Estimates, from a fitted model

Columns: ML-estimated lattice parameter c [ångströms]; ML-estimated bulk modulus [gigapascals]; ML-estimated temperature of fusion [K]; ML-estimated formation enthalpy [eV/at.]; ML-estimated Young's modulus [GPa]
BaNi1.84Sb0.1P1.9 (I4/mmm) | 13.3 74 1517 -0.9 100
CaMnCrBiO6 (R-3c) | 14.0 124 1635 -2.2 160
LiNb3O12Sr4 (P63mc) | 13.6 122 1846 -3.1 160
Mn0.058Co0.087TiSe2 (P-3m1) | 8.4 44.6 1381 -1.2 64
LiMo6O8 (R-3) | 11.9 144 1708 -1.8 130
Na3LaAs2 (P-3m1) | 7.7 38.3 1292 -0.9 64
CoNi2Ge2S2 (R-3m) | 14.1 105 1043 -0.40 130
LaInNi (P-62m) | 3.77 71 1323 -0.51 74
InFeSe3 (P63/mmc) | 12.8 37.3 1098 -0.51 46
MoIO (P4/nmm) | 9.1 36.4 1263 -1.2 60
InSe0.25S0.75 (R3m) | 25.1 35.1 1102 -0.67 45
La6MoO12 (R-3) | 11.0 122 2167 -3.5 150
AsHgRb (P63/mmc) | 11.0 28.8 827 -0.39 42
BaCl2N2O5 (P65) | 8.8 22.9 635 -1.1 24
Zn6Na2Cr2Ru2O17 (P63/mmc) | 12.5 89 1217 -1.7 90
ordered Sr0.25Ca0.75CO3 (R32) | 11.5 73 1319 -2.5 78
BaMnPb3 (I4mm) | 9.6 35.4 937 -0.34 45
Rb2TmBr4 (I4/mmm) | 16.9 15.6 918 -2.0 19
NiPPd2 (P4/mmm) | 4.86 173 1269 -0.50 130
Cr0.0332Mn1.6268Fe0.02Sn (P63/mmc) | 7.5 63 1212 -0.09 120
Zr5SnSb3 (P63/mcm) | 6.6 108 2085 -0.9 160
ErAl3Cl12 (P3112) | 11.3 10.5 480 -2.0 14
Gd2Pd6Pt3 (P-62m) | 5.3 163 1943 -0.62 160
CrCuF6 (R-3) | 12.5 24.4 716 -2.3 61
K2PdSr6N6 (P-31m) | 8.4 52 1238 -0.67 67
EuFe4Ir2 (P4/ncc) | 6.9 145 1608 -0.20 170
SmFe0.39Ru0.61AsO0.85F0.15 (P4/nmm) | 9.7 113 1789 -2.0 140
B2Au2Cd (P4/mbm) | 6.4 129 1106 0.07 120
Tb5Sn3Br (P63/mcm) | 6.5 65 1959 -1.0 90
TaRhGa (P63/mmc) | 7.6 213 1753 -0.54 210
ZrSe (P-6m2) | 4.40 131 2378 -1.5 190
EuFe2As1.43P0.57 (I4/mmm) | 11.9 47.3 1436 -0.75 100